Estimated by a model fitted to DFT

When rock salt-type VN(110) with a CuAu(101) overlayer is calculated with ML-r²SCAN+rVV10 (remark: this method has passed no lab check, and failed one on pairs that react), the work of separation (WoS) is 2.25 J/m^2.
When a Fm-3m Co2MnGa(110)/P6_3/mmc Ho(0001) stack is calculated with ML-r²SCAN+rVV10, the work of interfacial separation is 3.41 J/m^2.
We ran ML-r²SCAN+rVV10 on Ta-terminated TaN(0001) (ε-TaN type) with a Li(110) overlayer (remark: this method has passed no lab check, and failed one on pairs that react) and found that its work of separation (WoS) is 2.91 J/m^2.
We ran ML-r²SCAN+rVV10 on Pm-3m PdCu3(100) on Pnma Sn2S3(001) (remark: this method failed a lab check: work of separation) and found that its work of interfacial separation is 1.55 J/m^2.
We ran ML-r²SCAN+rVV10 on a Cm InGa3N4(010) [wurtzite (11-20)]/P4/nmm CaHBr(001) stack and found that its work of interfacial separation is 0.54 J/m^2.
We ran ML-r²SCAN+rVV10 on a P-3m1 ZrTe2(0001)/P-3m1 Li2CeP2(0001) stack (remark: this method failed a lab check: work of separation) and found that its work of interfacial separation is 0.46 J/m^2.
We ran ML-r²SCAN+rVV10 on a P6_3/mmc Hf(0001)/Fm-3m Xe(111) stack (remark: this method failed a lab check: work of separation) and found that its work of interfacial separation is 0.21 J/m^2.
We ran ML-r²SCAN+rVV10 on a Fm-3m ErSb(100)/Fm-3m NaF(100) stack (remark: this method failed a lab check: work of separation) and found that its work of interfacial separation is 0.38 J/m^2.